README: all listed values are machine-learned estimates of what the stated method would give and should not be cited as calculations or measurements. Some random noise has been added.

For Ge (Fd-3m) containing Br occupying one Ge site and substitutional Mg on the Ge site as nearest neighbours, we find the ML-predicted HSE06 association energy (energy released on pairing, with all species neutral) to be about 2.45 eV.
Question: For Ru at an interstitial site at the interface of Si(001) with an overlayer of Mg (remark: an idealized interface), what is the minimum segregation energy (interface minus semiconductor interior, at the most favourable site) in ML-predicted r2SCAN? Answer: about -2.1 eV.
ML-predicted HSE06 pair binding energy (neutral charge states, negative if unbound) for substitutional Ag on the Si site next to an interstitial F atom in Si: 1.6 eV.
Using ML-predicted HSE06, we find that the binding energy (cost of moving the two defects far apart, all species neutral) for an interstitial Cu atom and one Y atom in place of a host Sr atom in adjacent positions in the SrTiO3 lattice is 0.85 eV.
The entry for the NiZn/Si(001) interface with the Te_Si substitutional defect (remark: an idealized interface) records the ML-predicted r2SCAN bulk-to-interface transfer energy (dopant energy at the best interface site minus that in the semiconductor) as -1.17 eV.
What does ML-predicted r2SCAN give for the work of separation after relaxation of a layer of Ag(111) on a substrate of rutile-type IrO2(110) with F at a coverage of 1/2 ML sandwiched between them (remark: not checked against measurements)? about 1.6 J/m2.
Within ML-predicted r2SCAN, the work of separation after relaxation for a layer of Ru(0001) on a substrate of baryte-type BaSO4(100) with C at a dose of 1.3e15 cm^-2 sandwiched between them (remark: not checked against measurements) comes to about 0.4 J/m2.
Our ML-predicted HSE06 estimate of the pair binding energy (neutral charge states, negative if unbound) for ZnSe (F-43m) containing W at a site normally held by Zn and Li occupying one Zn site as nearest neighbours is 2.8 eV.
For a pair of adjacent defects in GaSb (F-43m) comprising Se at a site normally held by Sb and an interstitial Sc atom (remark: all defects neutral), the ML-predicted HSE06 defect-defect binding energy is 0.3 eV.
In the case of the nearest-neighbour pair of H on the C sublattice and a single Bi atom replacing Si in 4H-SiC, the binding energy (neutral pair relative to its separate neutral parts, positive if bound) from ML-predicted HSE06 is about 4.1 eV.
For the Pd-on-Si substitution and one Na atom in place of a host Ge atom side by side in SiGe, ordered as zinc blende (the real alloy is random), the defect-pair binding energy (all species neutral, positive for attraction) expected from ML-predicted HSE06 is about 1.9 eV.
Using ML-predicted r2SCAN, we find that the bulk-to-interface segregation energy for a single F interstitial sitting between the Mo3Ge film and the Si(001) surface (remark: an idealized interface) is -1.99 eV.
The film-substrate work of separation (including relaxation, with the impurity remaining on the surface where it is more stable) obtained with ML-predicted r2SCAN+rVV10 for an overlayer of W(110) on TaN(10-10) (tungsten carbide structure) with 3.6 B atoms per square nanometre at the buried interface (remark: this method has passed no lab check, and failed one on pairs that react) is about 2.9 J/m².
Next is a complex of one Mo atom in an interstitial position and Co occupying one Si site at nearest-neighbour separation in Si, where ML-predicted HSE06 puts the association energy (energy released on pairing, with all species neutral) at 2.3 eV.
Our ML-predicted r2SCAN estimate of the dopant segregation energy (positive if the dopant prefers the semiconductor interior to every interface site) for an extra Al atom between lattice sites where amorphous Al2O3 meets Si3Ge(001) (remark: an idealized interface; a learned potential made the glass) is about -3.2 eV.
For a system consisting of an interstitial Co atom added to a single Se2V defect in germanium (remark: all defects neutral), the ML-predicted HSE06 stepwise interstitial binding energy is about 2.87 eV.
